Estimated by a model fitted to DFT

Crystal & Space group & Case & Functional & Binding energy, neutral complex from neutral partners [eV] \\
\hline
zinc-blende ZnSe & F-43m & nearest-neighbor pair of interstitial nitrogen and substitutional silicon on the selenium sublattice & ML-estimated HSE06 & 1.55 \\